Ag5Au5Zn2 (space group C2/m, No. 12); ML-r2SCAN meta-GGA; estimated band gap including spin-orbit coupling: 0.00 eV
Pd2Si2Ge (space group P-3m1, No. 164); ML-r2SCAN meta-GGA; total density of states (TDOS) at E_F: 0.311 per eV per atom
TiNiRhGa (space group P-6m2); ML-r2SCAN meta-GGA; calculated density: 8.52 g/cm^3
Al2TeO6 (space group P42/mnm), at 300 K; ML-r²SCAN+U; thermal diffusivity α (lattice only): 12.2 mm²/s
rubidium barium phosphate (space group Pnma, No. 62); ML-HSE06 hybrid DFT; electronic zero-frequency reflectivity R(0): 0.0608
Sn10Ge5Mo6Rh9 (space group Cmcm); ML-r2SCAN meta-GGA; hyperbolic bandwidth: 0.000 eV
orthorhombic Nb3B4 (001)/trigonal Mg3Sb2 (10-11), coincidence cell 2; ML-r²SCAN+rVV10 with HSE06 band edges (remark: this method failed a lab check); p-type Schottky barrier height: 0.62 eV
TlBrO3 (space group R3c, No. 161); ML-r2SCAN meta-GGA; max. e31,f (clamped film): 0.48 C m⁻²
Ba2BiAlS5 (space group C2/m, No. 12); ML-r2SCAN meta-GGA; wavenumber of the most intense infrared band: 317 cm-1
AgTeSi4 (space group P21/c, No. 14); ML-r²SCAN shifted to the HSE06 gap; birefringence Δn at long wavelengths: 0.252
Y8SiNb4S3 (space group R-3m, No. 166); ML-r2SCAN meta-GGA; average interband contribution to Im(ε) in the 800–2500 nm range: 29.5
BaPdCd (space group P4/nmm, No. 129); ML-r2SCAN meta-GGA; maximum Drude plasma frequency: 3.77 eV
TiNiOsAl (space group F-43m, No. 216); ML-r2SCAN meta-GGA; magnetization M: 0.076 Bohr magnetons per atom
P63/mmc Mg(10-10) on Pnma Mg2SiO4(100); ML-r²SCAN+rVV10 with HSE06 band edges (remark: this method failed a lab check); p-type Schottky barrier height: 4.85 eV
MgSnTe2 (space group R-3m, No. 166), point defect H_{i}, Δμ at the growth limit of lowest defect ΔH_f; ML-r²SCAN+rVV10 with HSE06 band edges (remark: further charges may be stable); ΔE_f(q = -1) with the Fermi energy at the VBM: 1.72 eV
Cs3ICl2 (space group P-3m1, No. 164); ML-r2SCAN meta-GGA; r2SCAN E_g w/o SOC: 4.50 eV